Neural-network predictions for materials that may not exist.

- film of W(110) on rutile-structured GeO2(110): ML-r2SCAN+rVV10 with HSE06 band edges electron Schottky barrier 0.77 eV
- tetragonal Ba32Zn9Ir4Au3 [I4/mmm]: ML-r2SCAN predicted electronic band gap 0.00 eV
- 1L-TiS3/HfN(100) interface: ML-r2SCAN+rVV10 unrelaxed interfacial cleavage energy 3.55 J/m²
- monoclinic HfTa6Mo2 [C2/m], (0 1 0) facet: ML-r2SCAN vacuum work function 4.66 eV
- orthorhombic MnRuO3 [Pnma], (0 0 1) facet: ML-r2SCAN+U specific surface energy 1.42 J/m²
- TiCr2P3 [P4/mmm]: ML-r2SCAN predicted electronic band gap 0.00 eV
- a-La0.7Fe0.3O1.09N0.27/4H-SiC stack: ML-r2SCAN with hybrid band edges (remark: a learned potential made the glass; this method failed a lab check) electron barrier height 0.05 eV
- rhombohedral elemental selenium [R-3], (4-1-32) facet: ML-r2SCAN+rVV10 specific surface energy 0.21 J/m²
- amorphous Si–La–Sr–O (27.2 at.% Si, 4.6 at.% La, 3.5 at.% Sr and 64.7 at.% O): ML-r2SCAN+rVV10 (remark: a learned potential made the glass) density 3.13 g/cm³
- VPt3/GaAs(110) Schottky junction: ML-r2SCAN interface energy E_int 0.57 J/m²
- monoclinic CaCoF5 [C2/c]: ML-HSE06 electronic dielectric constant 2.26
- tetragonal Sr3LaMg5Sc [P4mm]: ML-r2SCAN shear elastic modulus 16.4 GPa
- trigonal Sc17SnSb11Te3 [P-3m1], (10-11) facet: ML-r2SCAN vacuum work function 3.53 eV
- La3Y9PdRu3 [Pnma], Ru and Y on each other's sites, charge: 0: ML-r2SCAN formation energy of a close antisite pair 3.29 eV
- amorphous Si78Lu13Al9 oxide: ML-r2SCAN+rVV10 (remark: a learned potential made the glass) energy of formation from the elements -3.06 eV atom⁻¹
- Ti3W4C5 [R-3m]: ML-r2SCAN predicted electronic band gap 0.00 eV
- Zr(10-10) (P63/mmc) grown on AlF3(11-20) (R-3c): ML-r2SCAN+rVV10 (remark: this method failed a lab check) separation work 1.27 J/m²
- orthorhombic magnesium metaphosphate [C2221]: ML-r2SCAN effective mass of a hole (m*_h) 5.4 m0
- trigonal BiInSeS6 [P-31c], (11-22) facet, from the bulk band edges: ML-r2SCAN+U ionization energy 5.90 eV
- Ra4Ni3PdS8 [Cmcm]: ML-HSE06 with spin-orbit coupling predicted electronic band gap 1.52 eV
- cubic Ag6GeAs [Fm-3m]: ML-LDA predicted electronic band gap 0.00 eV
- hexagonal AlGa2Fe3Si3 [P-62m]: ML-r2SCAN (remark: without LO-TO splitting) ω_max(Γ) 439 cm-1
- triclinic HgIn2Te3S [P1]: ML-r2SCAN and r2SCAN+rVV10 electronic dielectric constant 9.0
- Mn [Im-3m], (111) surface: ML-r2SCAN specific surface energy 1.89 J/m²
- tetragonal Na2CuSbS4 [I-4]: ML-r2SCAN CBM effective mass 0.53 m0
- tetragonal magnesium silicon nitride [I-42d], Ni_Mg: ML-r2SCAN with HSE06 band edges (remark: further charges may be stable) donor level (+/0) above E_v 1.26 eV
- LiInThCl6 [P-31c]: ML-r2SCAN+rVV10 effective mass of a hole (m*_h) 1.06 m0
- amorphous Si–Mg–O–N (23.4 at.% Si, 19.2 at.% Mg, 40.2 at.% O and 17.2 at.% N): ML-HSE06 (remark: a learned potential made the glass) predicted E_g including tail states 4.23 eV
- Ti3Fe6MoO18 [C2/c]: ML-r2SCAN+U effective mass of a hole (m*_h) 3.8 m0
- InAs0.9375Sb0.0625–In0.125Ga0.875Sb heterointerface, (110) orientation, at the in-plane lattice constant of GaSb: ML-HSE06 + spin-orbit coupling (remark: this method failed a lab check) valence-band edge of InAs0.9375Sb0.0625 above that of In0.125Ga0.875Sb -0.58 eV
- rhombohedral Sc3Ru4Sn [R-3m]: ML-r2SCAN K_0 169 GPa
- gold, dilute Sb impurity: ML-r2SCAN heat of solution with respect to the pure elemental solute 0.60 eV